Machine-learning estimates, not calculations

* NbSi2(0001) (P6222)/CuI(111)B (F-43m): ML-r2SCAN+rVV10 (remark: this method failed a lab check: work of separation) work per unit area to separate the interface into two free surfaces 1.25 J/m²
* MgAu(110) (Pm-3m)/Nb3B4(101) (Immm): ML-r2SCAN+rVV10 work per unit area to separate the interface into two free surfaces 2.79 J/m²
* Pnma SrCaGe(001) on P4/nmm AgLaOS(001): ML-r2SCAN+rVV10 work per unit area to separate the interface into two free surfaces 2.01 J/m²
* C2/m HgCdO2(11-1) on R-3m RbSmO2(10-11): ML-r2SCAN+rVV10 work per unit area to separate the interface into two free surfaces 0.91 J/m²
* Ru(10-10) (P63/mmc)/ErMg(111) (Pm-3m): ML-r2SCAN+rVV10 work per unit area to separate the interface into two free surfaces 3.99 J/m²
* PtSb(10-11) (P63/mmc)/TiC(100) (Fm-3m): ML-r2SCAN+rVV10 work per unit area to separate the interface into two free surfaces 2.11 J/m²
* Ca(110) (Fm-3m)/Co2MnSn(100) (Fm-3m): ML-r2SCAN+rVV10 work per unit area to separate the interface into two free surfaces 2.75 J/m²
* Co(0001) bonded to Al-ended Ti3AlC2(0001): ML-r2SCAN+rVV10 (remark: this method has passed no lab check, and failed one on pairs that react) reversible work per unit area to separate the interface into two free surfaces 3.82 J/m²
* Ag(100) (Fm-3m)/WSi2(001) (I4/mmm): ML-r2SCAN+rVV10 work per unit area to separate the interface into two free surfaces 2.23 J/m²
* Cu(001) bonded to WO3(−101): ML-r2SCAN+rVV10 (remark: this method failed a lab check: a work of adhesion's change between two substrates) reversible work per unit area to separate the interface into two free surfaces 0.92 J/m²
* MgTe(10-10) (P63mc)/SrWO4(112) (I41/a): ML-r2SCAN+rVV10 work per unit area to separate the interface into two free surfaces 0.85 J/m²
* SrSn(111) (Cmcm)/ZrNi3(10-10) (P63/mmc): ML-r2SCAN+rVV10 work per unit area to separate the interface into two free surfaces 2.39 J/m²
* W(100) (Im-3m)/Nb5Se4(110) (I4/m): ML-r2SCAN+rVV10 work per unit area to separate the interface into two free surfaces 2.76 J/m²
* YCu5(11-21) (P6/mmm)/RbTbSe2(10-14) (R-3m): ML-r2SCAN+rVV10 (remark: this method failed a lab check: work of separation) work per unit area to separate the interface into two free surfaces 1.06 J/m²
* ZnSe(111)B (F-43m)/KErTe2(0001) (R-3m): ML-r2SCAN+rVV10 work per unit area to separate the interface into two free surfaces 0.61 J/m²
* CoGa(111) (Pm-3m)/MnPt(001) (P4/mmm): ML-r2SCAN+rVV10 work per unit area to separate the interface into two free surfaces 4.38 J/m²
* NdS(100) (Fm-3m)/W(110) (Im-3m): ML-r2SCAN+rVV10 work per unit area to separate the interface into two free surfaces 2.08 J/m²
* PdSi(011) (Pnma)/Nb3Se4(11-20) (P63/m): ML-r2SCAN+rVV10 work per unit area to separate the interface into two free surfaces 1 J/m²
* Co2MnAl(100) (Fm-3m)/YSi(001) (Cmcm): ML-r2SCAN+rVV10 work per unit area to separate the interface into two free surfaces 2.97 J/m²
* Hf(10-10) (P63/mmc)/MoC(11-20) (P-6m2): ML-r2SCAN+rVV10 work per unit area to separate the interface into two free surfaces 5.7 J/m²
* V3Sn(100) (Pm-3n)/LiPb(10-11) (R-3m): ML-r2SCAN+rVV10 work per unit area to separate the interface into two free surfaces 2.14 J/m²
* NdCd(111) (Pm-3m)/NaI(100) (Fm-3m): ML-r2SCAN+rVV10 (remark: this method failed a lab check: work of separation) work per unit area to separate the interface into two free surfaces 0.43 J/m²
* YIr2(110) (Fd-3m)/BN(110) (F-43m): ML-r2SCAN+rVV10 (remark: this method failed a lab check: work of separation) work per unit area to separate the interface into two free surfaces 2.22 J/m²
* I4/mcm Hf2Si(101) on Fd-3m LuRh2(100): ML-r2SCAN+rVV10 work per unit area to separate the interface into two free surfaces 4.28 J/m²